Estimates for ideal, clean interfaces

1. TiTe2 (0001) [P-3m1] deposited on FePd (101) [P4/mmm]: surrogate r²SCAN+rVV10 ideal work of separation 1.3 J/m^2
2. Al (110) [Fm-3m] deposited on VN (100) [Fm-3m]: surrogate r²SCAN+rVV10 ideal work of separation 1.3 J/m^2
3. Cu2GeSe3 (010) [Cc] deposited on Si (110) [Fd-3m]: surrogate r²SCAN+rVV10 ideal work of separation 2.2 J/m^2
4. ZrTe (10-10) [P-6m2] deposited on TaN (10-11) [P-62m]: surrogate r²SCAN+rVV10 ideal work of separation 0.8 J/m^2